Li4Al3Ge3O12Br (space group P-43n) by ML-r2SCAN -> electronic permittivity 2.56
a-Se0.84S0.16 by ML-r2SCAN+D3 (remark: a learned potential made the glass) -> formation energy 0.08 eV/atom
YCu5Sn (space group Pnma), Sn migration by the vacancy mechanism, path: the easiest by ML-r2SCAN on a learned potential's paths -> migration barrier 1.35 eV
ScBaZn (space group P-62m, no. 189), neutral Ba-site vacancy, Ba-rich growth conditions by ML-r2SCAN -> defect formation energy 1.28 eV